Surrogate-model predictions

monoclinic ZrO2 (P21/c), W on Zr's site next to interstitial F by surrogate HSE06 (remark: shallow levels aren't counted) -> transition level above valence band (0/-1) 3.81 eV
2H-moly disulfide, P dopant on a S site neighboring a Zn dopant on a Mo site by surrogate HSE06 (remark: shallow levels aren't counted) -> transition level above valence band (0/-1) 0.2 eV
monoclinic HfO2 (P21/c), P on Hf's site next to interstitial F by surrogate HSE06 (remark: shallow levels aren't counted) -> transition level above valence band (0/-2) 4.3 eV
gallium monoarsenide, Br dopant on an As site neighboring a S dopant on an As site by ML-estimated HSE06 (remark: shallow levels aren't counted) -> transition level above valence band (+3/+1) 0.72 eV
zinc monoselenide, In dopant on a Zn site neighboring a W dopant on a Zn site by ML-predicted HSE06 (remark: shallow levels aren't counted) -> transition level above valence band (+2/+1) 1.22 eV
4H-carborundum, B dopant on a C site neighboring a Ca dopant on a C site by estimated HSE06 (remark: shallow levels aren't counted) -> transition level above valence band (+1/0) 1.19 eV
HfZrO4 (Pc), Ta on Zr's site next to interstitial Co, an ordered alloy by ML-estimated HSE06 (remark: shallow levels aren't counted) -> transition level above valence band (0/-1) 4.81 eV
cubic scandium sesquioxide (Ia-3), Al dopant on a Sc site neighboring interstitial Fe by ML-HSE06 (remark: shallow levels aren't counted) -> transition level above valence band (0/-1) 5.44 eV
zircon-type ZrSiO4, Mn dopant on a Zr site neighboring an O monovacancy by ML-estimated HSE06 (remark: shallow levels aren't counted) -> transition level above valence band (+3/+2) 0.29 eV
aluminium arsenide, P dopant on an As site neighboring a Zr dopant on an Al site by surrogate HSE06 (remark: shallow levels aren't counted) -> transition level above valence band (0/-1) 1.98 eV
alpha-aluminum(III) oxide, C dopant on an O site neighboring an I dopant on an O site by ML-predicted HSE06 (remark: shallow levels aren't counted) -> transition level above valence band (+1/0) 3.91 eV
alpha-quartz SiO2 (P3221), Al on Si's site next to Se on O's site by ML-predicted HSE06 (remark: shallow levels aren't counted) -> transition level above valence band (+2/+1) 0.96 eV
cubic Y2O3 (Ia-3), Ge on Y's site next to In on Y's site by ML-HSE06 (remark: shallow levels aren't counted) -> transition level above valence band (-1/-2) 5.13 eV
gallium mononitride, Ge dopant on a Ga site neighboring interstitial Cu by surrogate HSE06 (remark: shallow levels aren't counted) -> transition level above valence band (+2/0) 2.55 eV
zinc-blende ZnS, P dopant on a Zn site neighboring interstitial F by ML-predicted HSE06 (remark: shallow levels aren't counted) -> transition level above valence band (+1/0) 0.14 eV
A-type lanthanum sesquioxide, Ge dopant on a La site neighboring a N dopant on an O site by ML-estimated HSE06 (remark: shallow levels aren't counted) -> transition level above valence band (0/-2) 3.63 eV
bixbyite diindium trioxide (Ia-3), Mo dopant on an In site neighboring a S dopant on an O site by estimated HSE06 (remark: shallow levels aren't counted) -> transition level above valence band (+7/+5) 0.02 eV
zinc-blende CdTe (F-43m), Li on Cd's site next to a vacancy of Te by ML-predicted HSE06 (remark: shallow levels aren't counted) -> transition level above valence band (+1/-1) 1.37 eV
anatase titanium(IV) oxide, As dopant on a Ti site neighboring a Na dopant on a Ti site by estimated HSE06 (remark: shallow levels aren't counted) -> transition level above valence band (0/-2) 1.46 eV
elemental silicon, Bi at a substitutional site neighboring interstitial Cu by estimated HSE06 (remark: shallow levels aren't counted) -> transition level above valence band (+2/+1) 0.62 eV
2H-tungsten(IV) selenide, C dopant on a Se site neighboring a Re dopant on a W site by surrogate HSE06 (remark: shallow levels aren't counted) -> transition level above valence band (+1/0) 0.03 eV
2H-tungsten(IV) sulfide, Li dopant on a W site neighboring a P dopant on a W site by ML-HSE06 (remark: shallow levels aren't counted) -> transition level above valence band (0/-1) 0.3 eV
rutile tin(IV) oxide (P4_2/mnm), F dopant on an O site neighboring a W dopant on a Sn site by surrogate HSE06 (remark: shallow levels aren't counted) -> transition level above valence band (+3/+2) 1.83 eV
zircon-type hafnium(IV) silicate, Re dopant on a Hf site neighboring a Zr dopant on a Si site by surrogate HSE06 (remark: shallow levels aren't counted) -> transition level above valence band (-1/-2) 6.01 eV